A fitted model's guesses for known or invented materials.

ML-r2SCAN predicts that CoSn2 on an AlGaSb2(001) substrate has an interface energy of 0.59 J/m2.
ML-r2SCAN predicts that Sc3Si5 on 4H-SiC(0001) has an interface energy of 1.32 J/m2.
ML-r2SCAN predicts that Zr2Cu on a BAs(001) substrate has an interface energy of -0.31 J/m2.
ML-r2SCAN gives Au3In on an AlP(001) substrate an interface energy of 0.51 J/m2.
ML-r2SCAN gives TiRh3 on a Ge(110) substrate an interface energy of 0.06 J/m2.
ML-r2SCAN predicts that ScNi2Ga on a GaN(10-10) substrate has an interface energy of 0.27 J/m2.
ML-r2SCAN predicts that PdGe on an AlN(000-1) substrate has an interface energy of 2.03 J/m2.
ML-r2SCAN gives NbRh on a CdSe(0001) substrate an interface energy of 0.51 J/m2.
ML-r2SCAN gives HfCo on 6H-SiC(0001) an interface energy of 1.90 J/m2.
ML-r2SCAN gives ZrSi on a ZnSe(001) substrate an interface energy of 0.17 J/m2.
ML-r2SCAN gives ZrZn2 on InGaP2(001) an interface energy of -0.23 J/m2.
ML-r2SCAN gives TiIr on a GaN(0001) substrate an interface energy of 0.30 J/m2.
ML-r2SCAN predicts that WB2 on β-Ga2O3(100) has an interface energy of 1.88 J/m2.
ML-r2SCAN gives MgPd on a β-Ga2O3(100) substrate an interface energy of -1.73 J/m2.
ML-r2SCAN predicts that MgIr2 on AlN(10-10) has an interface energy of 2.01 J/m2.
ML-r2SCAN gives TiRh3 on an InP(001) substrate an interface energy of -0.15 J/m2.
ML-r2SCAN predicts that V3Pt on a GaSb(110) substrate has an interface energy of 0.94 J/m2.
ML-r2SCAN predicts that NbIr3 on an AlGaN2(0001) substrate has an interface energy of 1.93 J/m2.
ML-r2SCAN predicts that YRh5 on a 6H-SiC(0001) substrate has an interface energy of -0.44 J/m2.
ML-r2SCAN gives PtCoO2 on a ZnS(001) substrate an interface energy of -0.98 J/m2.
ML-r2SCAN predicts that HfGa3 on β-Ga2O3(-201) has an interface energy of -0.38 J/m2.
ML-r2SCAN gives Nb2AlC on an AlGaN2(000-1) substrate an interface energy of -1.01 J/m2.
ML-r2SCAN predicts that CoAl on a CdZnTe2(001) substrate has an interface energy of 1.31 J/m2.
ML-r2SCAN predicts that PdSn on a diamond(001) substrate has an interface energy of 4.67 J/m2.
ML-r2SCAN predicts that OsO2 on a diamond(001) substrate has an interface energy of 2.40 J/m2.
ML-r2SCAN predicts that TaGe2 on a N-terminated diamond(001) substrate has an interface energy of 3.40 J/m2.
ML-r2SCAN gives Ir on H-terminated diamond(111) an interface energy of 1.87 J/m2.
ML-r2SCAN gives Ti3SiC2 on a β-Ga2O3(-201) substrate an interface energy of -3.55 J/m2.
ML-r2SCAN gives NiAl on an InAlP2(110) substrate an interface energy of 1.24 J/m2.
ML-r2SCAN gives SrVO3 on InAlAs2(110) an interface energy of -1.27 J/m2.
ML-r2SCAN predicts that FeGe on an AlGaN2(000-1) substrate has an interface energy of 2.24 J/m2.
ML-r2SCAN predicts that TiCr2 on InAlP2(110) has an interface energy of 0.17 J/m2.